Neural-network predictions for real and hypothetical materials (not simulated directly)

- N₆Si₂Sr₅ (No. 12), (131) surface, from the bulk band edges: ML-r²SCAN ionization potential 2.13 eV
- IrMg₄S₁₆TiY₆ (No. 166), Mg monovacancy (V(Mg)): ML-HSE06 (remark: further charges may be stable) transition level above valence band (0/-1) 0.44 eV
- AsLaNbO₉RbTi (No. 129): ML-PBEsol formation energy -2.54 eV per atom
- Ir₂Ni (No. 194), (10-10) surface: ML-LDA work function 5.51 eV